Learned estimates of DFT results for known or invented materials (not calculations).

ML-r2SCAN run on Zn₈Al₇SbAs₈S₈(011̄2) surface (space group R3m) finished: specific surface energy = 0.64 J m⁻²
ML-r²SCAN+rVV10 run on hafnium(IV) oxide(112̄6) surface (space group R3̄c) finished: specific surface energy = 1.65 J m⁻²